Surrogate-model predictions for materials that may not exist

When the cubic ZnSe(100)/hexagonal BN(0001) interface is calculated with ML-r2SCAN+rVV10 with HSE06 band edges, the VBM of ZnSe relative to BN is 1.68 eV.

We ran ML-DFT-r2SCAN on AsNaSi2 (I41/acd) and found that its shear modulus is 24.4 GPa.

We ran ML-DFT-r2SCAN on the (112) face of SrBiGa₂ intermetallic (Cmcm, orthorhombic) and found that its E_vac − E_F is 3.62 eV.

When amorphous B67Al33 oxynitride with 76% N is calculated with ML-r2SCAN+rVV10 (remark: a learned potential made the glass), the ρ is 2.60 g/cm^3.

We ran ML-r2SCAN+rVV10 with HSE06 band edges on interstitial K in Tl2SiS3 (P-1) (in the growth that favours it most) (remark: further charges may be stable) and found that its defect formation enthalpy with the Fermi energy at midgap is 1.29 eV.

When the (011) face of LiZnInS₃ (lithium zinc indium sulfide) (C222₁, orthorhombic) is calculated with ML-r2SCAN+rVV10, the specific surface energy is 0.67 J m⁻².

We ran ML-r2SCAN+rVV10 with HSE06 band edges on the rhombohedral Bi₂GeTe₄(0001)/orthorhombic Si₂CN₄(100) interface and found that its VBM of Bi₂GeTe₄ relative to Si₂CN₄ is 1.74 eV.

We ran ML-DFT-HSE06 on the Ca₂OSe (112) surface (Pmmm, orthorhombic) (from the bulk band edges) and found that its ionization potential is 4.58 eV.